Machine-learning estimates, not calculations

ML-predicted r²SCAN+rVV10 predicts that CuAu(101) on an α-MoB-structured MoB(110) substrate (remark: this method has passed no lab check, and failed one on pairs that react) has a W_sep of 2.81 J m-2.